Output of a DFT surrogate for known or invented materials.

Within ML-r2SCAN+rVV10, the (010) facet of potassium pertechnetate (KTcO4) (Pbcn, orthorhombic) is found to have a valence band maximum below the vacuum level of 7.85 eV.
V7Fe6Mo9O33 (R3m) was studied in ML-r2SCAN+U, where its shear elastic modulus equals 70 GPa.
Zn(0001)/TiAl-ended Ti3AlC(111) was studied in ML-r2SCAN+rVV10 (remark: this method failed a lab check), where its work of separation equals 2.96 J/m².
PdSn on diamond(001) was studied in ML-r2SCAN with HSE06 band edges (remark: this method failed a lab check), where its electron barrier height equals 4.50 eV.